formula & space group & functional & longitudinal wave speed cL [km s⁻¹] \\
\hline
Cr₂Fe₂₁B₆ & #225 & ML-DFT (r2SCAN) & 6.4 \\
NdCu2Ga2 & I4/mmm & ML-DFT (r2SCAN) & 4.5 \\
CdSnSbAs & #24 & ML-r2SCAN+rVV10 & 3.7 \\
YZn2Rh & Cmcm & ML-DFT (r2SCAN) & 4.2 \\